Estimates, from a fitted model

For each compound: ML-estimated band gap energy [electronvolts]; ML-estimated static dielectric constant; ML-estimated thermal conductivity κ [W m⁻¹ K⁻¹]
AuCIn0.02N0.98: 2.7 7.2 4.25
KNi₀.₄Cu₀.₆F₃: 3.4 6.5 2.70
Nb₃TcO₆: 0.47 23.2 3.38
AgAsBr4: 2.6 11.0 0.328
Cu₂TeMoO₇: 2.6 12.3 1.49
CsMg₀.₂Be₀.₈P: 1.8 11.4 2.32
DyFeSeO₆: 2.3 14.3 4.13
CdCu₂Sn₀.₈₇Ge₀.₁₃Se₄: 1.0 12.8 2.45
Ba₃FFeS₄: 1.5 13.0 1.15
Sr0.63Ni0.37SiN2: 2.8 11.4 6.5
GaAs₀.₉₉Bi₀.₀₁: 1.3 13.2 24.1
NaCl₀.₈Br₀.₂ (#225): 7.7 5.9 3.18
CsScZnTe₃: 1.4 14.4 0.88
Cs2Ga3Ag0.95Cu0.05Se6: 1.9 8.8 0.54
Kr₀.₉In₀.₁: 8.2 3.46 1.80
GeSb₀.₉₅Bi₀.₀₅Se₃: 1.0 33.6 0.90